# Approximate values from a learned model for known or invented materials (not calculations)

As1 Cd1 Sb1 Sn1 (Cc, monoclinic)
functional: ML-r2SCAN+rVV10
κL (avg., isotopically pure, 300 K, r2SCAN-BTE): 5.2 W m⁻¹ K⁻¹

Li(110) in contact with MgGa₂O₄(001)
functional: ML-r2SCAN+rVV10
remark: this method failed a lab check
ideal work of separation (W_sep): 1.25 J/m2

Ga1 Mn1 O3 (P6₃/mmc, hexagonal)
functional: ML-r2SCAN+U and PBEsol+U
static dielectric constant: 17.9

YScAl4InRhS12 (P63mc)
functional: ML-r2SCAN meta-GGA
hole effective mass: 2.42 m₀

Al₀.₁₈₇₅In₀.₈₁₂₅As/GaAs interface, coherently strained to (001)-oriented In₀.₈₇₅Al₀.₁₂₅As
functional: ML-HSE06 + SOC
remark: this method failed a lab check
CBM of GaAs relative to In₀.₈₁₂₅Al₀.₁₈₇₅As: 0.01 eV

In₀.₀₆₂₅Al₀.₈₁₂₅Ga₀.₁₂₅As₀.₉₃₇₅Sb₀.₀₆₂₅/In₀.₄₃₇₅Al₀.₁₂₅Ga₀.₄₃₇₅P interface, coherently strained to (110)-oriented GaP
functional: ML-HSE06 + SOC
remark: this method failed a lab check
CBM of In₀.₄₃₇₅Al₀.₁₂₅Ga₀.₄₃₇₅P relative to In₀.₀₆₂₅Al₀.₈₁₂₅Ga₀.₁₂₅As₀.₉₃₇₅Sb₀.₀₆₂₅: 0.31 eV

YGa₂(101̄1)/MgBr₂(0001) contact, coincidence cell 2
functional: ML-r2SCAN+rVV10 with HSE06 band edges
remark: this method failed a lab check
electron barrier height: 1.04 eV

Ag7 F5 Hg1 Se2 (R3, rhombohedral)
functional: ML-r2SCAN meta-GGA
static dielectric constant: 15.1

Ge1 O4 Ti1 (Cmmm, orthorhombic), C_{O} defect
functional: ML-r2SCAN with HSE06 band edges
remark: further charges may be stable
(+1/0) level relative to the valence band maximum: 2.09 eV

Fe2 Mn1 Sc2(2 1 2) surface (P4/nbm, tetragonal)
functional: ML-r2SCAN meta-GGA
surface energy: 1.68 J/m2

Co1 Ga2 O1 Sc2 (C2/c, monoclinic)
functional: ML-r2SCAN meta-GGA
bulk modulus K: 119 GPa

Al0.5Ga0.5N/In0.125Al0.875N on Al0.25Ga0.75N(0001)
functional: ML-HSE06 + SOC
remark: this method failed a lab check
CBM of In₀.₁₂₅Al₀.₈₇₅N relative to Al₀.₅Ga₀.₅N: 0.02 eV

YAs/GaN(0001) interface
functional: ML-r2SCAN with HSE06 band edges
remark: this method failed a lab check
electron barrier height: 0.85 eV

a-SiO₂/a-HfO₂ interface with B–Li oxide interlayer (cation ratio 50:50)
functional: ML-r2SCAN meta-GGA
remark: a learned potential made the glass; this method failed a lab check; the HfO2 is largely crystalline
ΔVt: -0.714 V

a-Hf₂₇Si₄.₉Sr₃.₂O₆₁.₁N₃.₉
functional: ML-r2SCAN+rVV10
remark: a learned potential made the glass
modulus of elasticity in tension: 127 GPa

C1 Fe1 V1 (Amm2, orthorhombic)
functional: ML-r2SCAN meta-GGA
bulk modulus K: 203 GPa

tri-alpha-PbO2-type ZnTa₂O₆, Ce_{Zn} defect, at the chemical potential limit most favorable to the defect
functional: ML-r2SCAN with HSE06 band edges
remark: further charges may be stable
defect formation energy E^f for a mid-gap Fermi level: -0.94 eV

cubic LaInO₃
functional: ML-r2SCAN meta-GGA
me*: 0.33 m₀

Sc2Ge5 (Pmmn), (021) surface
functional: ML-r2SCAN meta-GGA
surface energy: 0.99 J/m2

F6 Hg1 Mg2 (P4₂/mnm, tetragonal)
functional: ML-HSE06 hybrid DFT
predicted band-gap energy: 5.01 eV

Cs3 F5 O1 Te1 (I4mm, tetragonal)
functional: ML-r2SCAN meta-GGA
me*: 1.64 m₀

Cd1 Ni2 Te3(1 3 0) surface (Cmc2₁, orthorhombic), from the bulk band edges
functional: ML-HSE06 hybrid DFT
IP: 5.33 eV

O6 Pd3 Sc1 (Cmmm, orthorhombic)
functional: ML-r2SCAN meta-GGA
predicted band-gap energy: 0.00 eV

AlIn14Te3As13 (Pnma)
functional: ML-r2SCAN+rVV10
hole effective mass: 0.58 m₀

MgSe2 (Pa-3), Cl on Se's site
functional: ML-DD-RSH-CAM
remark: further charges may be stable
(0/-1) level relative to the valence band maximum: 1.47 eV

Ta₃Cd gate on a-SiO₂
functional: ML-r2SCAN meta-GGA
remark: a learned potential made the glass; this method failed a lab check
effective gate work function φm,eff: 3.83 eV

Hf1 O3 V1 (R3c, rhombohedral)
functional: ML-HSE06 hybrid DFT
ion-clamped dielectric constant: 4.97

Pd(111) in contact with MgO(110)
functional: ML-r2SCAN+rVV10
remark: this method failed a lab check
ideal work of separation (W_sep): 1.96 J/m2

InP₀.₁₈₇₅As₀.₈₁₂₅/Ga₀.₆₂₅In₀.₃₇₅As interface, coherently strained to (001)-oriented GaAs
functional: ML-HSE06 + SOC
remark: this method failed a lab check
CBM of In₀.₃₇₅Ga₀.₆₂₅As relative to InAs₀.₈₁₂₅P₀.₁₈₇₅: 0.19 eV

largely disordered Re3Ir on amorphous SiO2
functional: ML-r2SCAN meta-GGA
remark: a learned potential made the glass; this method failed a lab check
effective gate work function φm,eff: 4.59 eV

cubic boracite Mg₃B₇O₁₃Cl, pair of Cl_B and B_Cl antisite defects, charge: 0
functional: ML-r2SCAN meta-GGA
energy required to interchange two atoms on nearby lattice sites: 8.28 eV

Al3 Cl21 Ho1 In7 (P3, trigonal), 300 K
functional: ML-r2SCAN+rVV10
isotopically pure lattice thermal conductivity: 0.242 W m⁻¹ K⁻¹